Approximate values: calculated results with some random noise added.

Using approximate DFT-r2SCAN, we find that the segregation energy (from the interior of In0.5Ga0.5P) for H_i at the In0.5Al0.5P/In0.5Ga0.5P(001) heterointerface (1.55×10¹⁴ cm⁻²) is 0.1 eV.
Checked the approximate DFT-r2SCAN segregation energy (from the interior of GaAs) for O incorporated on the As sublattice at the Al0.25Ga0.75As-on-GaAs(001) interface (1.56×10¹⁴ cm⁻²) and got -0.51 eV.
Modelling interstitial oxygen at the interface of germanium grown on (110)-oriented silicon (1.59×10¹⁴ cm⁻²) with approximate DFT-r2SCAN, one finds that the segregation energy (from the interior of Ge) is -1.61 eV.
Q: What is the approximate PBE0 transition level above valence band (+3/+1) for C on O's site next to interstitial Li in β-Ga2O3 (C2/m) (remark: the host may rearrange around C_O–Li_i(+3))? A: about 2.59 eV.
Checked the approximate DFT-r2SCAN segregation energy (from the interior of Si) for tin occupying Ge or Si lattice sites at the interface of Si0.75Ge0.25 on (001)-oriented silicon (0.42×10¹⁴ cm⁻²) (remark: the alloy is an ordered stand-in) and got 0.00 eV.
